## Ba2Au6InGa (C2/m)
ML-r²SCAN results
plasma frequency: 3.56 eV